Within ML-r2SCAN meta-GGA, Al2AgLa3 in P4/mmm, No. 123 is found to have a plasma frequency of 3.12 eV.
NiNd2BaO5 in Cmcm, No. 63 was studied in ML-r2SCAN meta-GGA, where its hole mass equals 3.01 m_e.